# A fitted model's guesses

melt-quenched amorphous silicon aluminum boron oxynitride (Si0.39Al0.37B0.24O1.385N0.207) by ML-r2SCAN+rVV10 (remark: a learned potential made the glass) => density 2.49 g/cm³
LaMgAu2Ga4 (R-3m) by ML-r²SCAN => formation energy -0.48 eV per atom
Cu3In2GaSe6 (C2), Zn on In's site by ML-r2SCAN with HSE06 band edges (remark: further charges may be stable) => transition level above valence band (0/-1) 0.02 eV
tetragonal RaP2As2 (I4/mmm, #139) by ML-r²SCAN => mean linear thermal expansion at 300 K 16.3 ppm/K
melt-quenched amorphous Al0.62Mg0.27Zr0.11Ox by ML-r²SCAN (remark: a learned potential made the glass) => static dielectric constant 10.4
W(110) coating on rock salt-type HfN(110) by ML-r2SCAN+rVV10 (remark: this method failed a lab check) => work of separation 4.26 J/m²
1L-ZrS3/V(110) by ML-r2SCAN+rVV10 => unrelaxed work of separation 6.04 J/m²
monoclinic NaAlTeS (C2/c, #15), (0 1 0) surface by ML-r2SCAN+rVV10 => surface energy 0.31 J/m²
amorphous Si68Mo32 oxynitride with 10% N by ML-r²SCAN (remark: a learned potential made the glass) => static dielectric constant 6.38
Ge4Se9 (Pca21), Br on Se's site by ML-r2SCAN+rVV10 with HSE06 band edges (remark: further charges may be stable) => transition level above valence band (+1/0) 1.22 eV
triclinic NbMgO(LaO4) (P-1, #2), (1 0 0) surface, from the bulk band edges by ML-r²SCAN => ionization energy 6.37 eV
Pbam Y4C5(100) on R-3c GaBO3(10-11) by ML-r2SCAN+rVV10 (remark: this method failed a lab check) => work of separation 1.83 J/m²
rhombohedral Mn3TiC4 (manganese titanium carbide) (R-3m, #166), (01-18) surface by ML-r²SCAN => surface energy 1.59 J/m²
orthorhombic Y8Zr4In3Bi3C3 (Imm2, #44), (3 1 2) surface by ML-r²SCAN => adsorption energy of CO by r2SCAN -2.79 eV
Cs2FeMnS4 (Fddd) by ML-r2SCAN+rVV10 => electron effective mass 3.5 electron masses
Ag2CdGeTe2Se2 (C2), Fe on Ge's site by ML-r2SCAN+rVV10 with HSE06 band edges (remark: further charges may be stable) => transition level above valence band (0/-1) 0.31 eV
orthorhombic Sr2GdCu2GaO7 (Ima2, #46) by ML-r²SCAN => bulk modulus 125 GPa
Ba2Bi2O5(100) (P21/c) covered by Al(100) (Fm-3m) by ML-r2SCAN+rVV10 with HSE06 band edges (remark: this method failed a lab check) => electron barrier 0.48 eV
orthorhombic VW2MnAs4 (vanadium tungsten manganese arsenide) (Pmm2, #25), (0 0 1) surface by ML-RPBE => adsorption energy of N by RPBE -0.56 eV
Ti7As4 (C2/m) by ML-GGA-PBEsol => phonon-limited resistivity at 300 K 155 μΩ cm
tetragonal AgCuCdSiSe4 (I-4, #82), Ni replacing Cd by ML-r2SCAN with HSE06 band edges (remark: further charges may be stable) => transition level above valence band (0/-1) 1.09 eV
melt-quenched amorphous silicon lanthanum strontium oxynitride (Si0.7La0.25Sr0.05O1.05N0.517) by ML-r²SCAN (remark: a learned potential made the glass) => estimated gap with tail states 3.33 eV
triclinic C11H10AuCl4N (P-1, #2) by ML-r2SCAN+rVV10 => hole mass 5.7 m_e
KTa0.5Nb0.5O3/PbZrO3 heterojunction, pseudomorphic on SrHfO3(001) by an ML model of a dielectric-dependent hybrid + spin-orbit coupling (remark: this method failed a lab check) => electron barrier from the first layer into the second 1.00 eV